Machine-learning estimates, not calculations

surrogate r²SCAN+rVV10 gives a hexagonal YCu$_{5}$(0001)/rhombohedral BiI$_{3}$(0001) junction (remark: this method failed a lab check: work of separation) a work of separation of 0.88 J/m^2.
surrogate r²SCAN+rVV10 gives a tetragonal Si$_{3}$Ge(112) [diamond structure (110)]/orthorhombic P(010) junction a work of separation of 0.64 J/m^2.
surrogate r²SCAN+rVV10 gives Pm-3m SrTiO3(110) on I-4 ZnIn2Se4(100) a work of separation of 0.27 J/m^2.
surrogate r²SCAN+rVV10 gives a hexagonal Be(10$\bar{1}$1)/cubic CdS(110) junction (remark: this method failed a lab check: work of separation) a work of separation of 1.32 J/m^2.
surrogate r²SCAN+rVV10 gives an orthorhombic YGe$_{3}$(010)/emplectite BiCuS$_{2}$(001) junction (remark: this method failed a lab check: work of separation) a work of separation of 1.91 J/m^2.
surrogate r²SCAN+rVV10 predicts that a cubic Fe$_{3}$O$_{4}$(100)/rock-salt ThGe(100) junction has a work of separation of 2.05 J/m^2.
surrogate r²SCAN+rVV10 gives a rutile-type RuO$_{2}$(101)/monoclinic NbAs$_{2}$(20$\bar{1}$) junction a work of separation of 1.87 J/m^2.
surrogate r²SCAN+rVV10 gives a γ-Sr$_{2}$GeSe$_{4}$(100)/cubic LuNiSb(110) junction a work of separation of 1.47 J/m^2.
surrogate r²SCAN+rVV10 gives InTaO$_{4}$($\bar{1}$11) with a Pb(111) overlayer (remark: this method failed a lab check: a work of adhesion's change between two substrates) a work of separation of 0.56 J/m^2.
surrogate r²SCAN+rVV10 gives NaCl(001) with an Os(0001) overlayer (remark: this method failed a lab check: a work of adhesion's change between two substrates) a work of separation of 0.45 J/m^2.
surrogate r²SCAN+rVV10 predicts that a full-Heusler Co$_{2}$FeAl(110)/cubic Ge(110) junction (remark: this method failed a lab check: work of separation) has a work of separation of 2.99 J/m^2.
surrogate r²SCAN+rVV10 gives the bcc Li(110)/hexagonal BaNiO3(10-10) interface (remark: this method failed a lab check: work of separation) a work of separation of 2.53 J/m^2.